S2O(AsO4) [C2/c], at 300 K; ML-r²SCAN+U; κ_L (isotopically pure) 1.2 W m⁻¹ K⁻¹
Al7In2GaAs10 [Pa-3], at 300 K; ML-r²SCAN+rVV10; κ_L (isotopically pure) 17 W m⁻¹ K⁻¹
BaFe3Te2S2O17 [P-1], at 300 K; ML-r²SCAN+U; κ_L (isotopically pure) 1.9 W m⁻¹ K⁻¹
Rb3Sr2PaS6 [P222_1], at 300 K; ML-r²SCAN+rVV10; κ_L (isotopically pure) 1.7 W m⁻¹ K⁻¹
Cu2PbSiTe4 [I-42m], at 300 K; ML-r²SCAN+rVV10; κ_L (isotopically pure) 2.2 W m⁻¹ K⁻¹
Sr5(PO4)3Br [Cmm2], at 300 K; ML-r2SCAN; κ_L (isotopically pure) 1.1 W m⁻¹ K⁻¹
Ba24Sr7PbO32 [R3m], temperature: 300; ML-r2SCAN; isotope-pure κ_ph at T = 300 K, averaged over directions (BTE, r2SCAN) 1.4 W m⁻¹ K⁻¹
Cs4GdMn2W3N11 [I41/acd], temperature: 300; ML-r2SCAN; isotope-pure κ_ph at T = 300 K, averaged over directions (BTE, r2SCAN) 2.4 W m⁻¹ K⁻¹
EuYSb2S8 [P1], at 300 K; ML-r²SCAN+rVV10; κ_L (isotopically pure) 1.1 W m⁻¹ K⁻¹
CaBAsO5 [P3_121]; ML-r2SCAN; isotope-pure κ_ph at T = 300 K, averaged over directions (BTE, r2SCAN) 2.0 W m⁻¹ K⁻¹
Tl2W3O7 [P-1], at 300 K; ML-r2SCAN; κ_L (isotopically pure) 2.3 W m⁻¹ K⁻¹
CuTiTeO5 [P-1], temperature: 300; ML-r2SCAN; isotope-pure κ_ph at T = 300 K, averaged over directions (BTE, r2SCAN) 4 W m⁻¹ K⁻¹
Sr2Bi2S5 [P-3m1]; ML-r²SCAN+rVV10; isotope-pure κ_ph at T = 300 K, averaged over directions (BTE, r2SCAN) 2.6 W m⁻¹ K⁻¹
NaPd2O3 [R-3m]; ML-r2SCAN; isotope-pure κ_ph at T = 300 K, averaged over directions (BTE, r2SCAN) 15 W m⁻¹ K⁻¹
Tl2PdAs4Se6O2 [P-1]; ML-r²SCAN+rVV10; isotope-pure κ_ph at T = 300 K, averaged over directions (BTE, r2SCAN) 0.4 W m⁻¹ K⁻¹
MnTi7O16 [P-1], temperature: 300; ML-r2SCAN; isotope-pure κ_ph at T = 300 K, averaged over directions (BTE, r2SCAN) 6 W m⁻¹ K⁻¹